| Formula | Space group | Functional | Wavelength of the reflectance dip [nm] |
|---|---|---|---|
| tetragonal LaCo4Sn3Rh2 | P4/nmm | ML-r2SCAN | 480 |
| rhombohedral SrAgMg4Ge2 | R-3m | ML-r2SCAN | 589 |
| Pd6ScO8 | Fm-3m | ML-r2SCAN | 481 |
| Sc3AuN | R-3c | ML-r2SCAN | 571 |
| Sc4Ir5Mg | P4/mmm | ML-r2SCAN | 402 |
| orthorhombic V6Mn5Ir | Immm | ML-r2SCAN | 502 |
| hexagonal ScPdY | P-62m | ML-r2SCAN | 424 |
| La2YGaSi3Pd3 | R3 | ML-r2SCAN | 537 |
| hexagonal ScNb4As8 | P63/mmc | ML-r2SCAN | 517 |
| rhombohedral TiMgNi2Ga2 | R3m | ML-r2SCAN | 509 |
| monoclinic Li4Mn2Cu9 | P2/m | ML-r2SCAN | 493 |
| orthorhombic Ca3Pd4Al4 | Immm | ML-r2SCAN | 437 |
| orthorhombic YRu2RhB2 | Cmmm | ML-r2SCAN | 509 |
| CeAgPO | P4/nmm | ML-r2SCAN | 529 |
| cubic RuZrCuAu | F-43m | ML-r2SCAN | 604 |
| PdPrAl4 | F-43m | ML-r2SCAN | 531 |
| Mn4Pd7Ge6 | Im-3m | ML-r2SCAN | 491 |
| orthorhombic MgCoIr | Imma | ML-r2SCAN | 538 |
| cubic Ti2Mn3Cu4Pd3 | Fm-3m | ML-r2SCAN | 476 |
| monoclinic ZrTi3Rh6 | P21/m | ML-r2SCAN | 546 |
| Sr2PdZn3Sn4 | P-4m2 | ML-r2SCAN | 615 |
| tetragonal YScPdAg | P4mm | ML-r2SCAN | 423 |
| cubic YBaGe2 | Fm-3m | ML-r2SCAN | 506 |
| rhombohedral Sc4Rh2PtAl | R-3m | ML-r2SCAN | 476 |